Estimates, from a fitted model

For each compound: ML-estimated thermionic work function [electron volts]; ML-estimated thermal conductivity k [W/(m K)]; ML-estimated shear modulus [GPa]; ML-estimated Debye temperature Θ_D [kelvin]; ML-estimated average volume per atom [Å³]
Ga6O: 4.4, 3.29, 37.8, 300, 19.18
CoS0.801Te0.089: 5.1, 4.95, 57, 398, 14.66
Mo0.08Ni0.94O2: 6.7, 13.3, 50, 456, 10.59
Ir0.06Rh0.94Sb3: 4.6, 8.3, 58, 272, 24.5
Ta1.01Nb0.02Se2: 5.6, 7.4, 27.2, 201, 21.8
Cu2O7Rb2: 4.8, 2.06, 10.6, 216, 17.01
MgHCl: 4.7, 5.00, 17.6, 365, 16.44
BiTe0.8Se0.2Cl: 5.4, 0.62, 11.9, 151, 31.1
AgSb(PS3)2: 5.3, 1.00, 15.0, 218, 22.0
SnAs2S6: 5.1, 2.24, 13.5, 209, 23.7
AsClO: 5.4, 2.03, 9.7, 192, 21.5
MgB6: 4.1, 22.2, 151, 1127, 8.35
SrFe2As1.8P0.2: 2.7, 2.61, 37.9, 278, 18.73
Se0.97Te0.03 (P63/mmc): 5.0, 1.08, 10.0, 154, 27.6
Fe0.0042As0.9958: 4.7, 16.8, 32.6, 278, 21.8
CsFe2P2: 1.6, 4.31, 35.6, 325, 21.1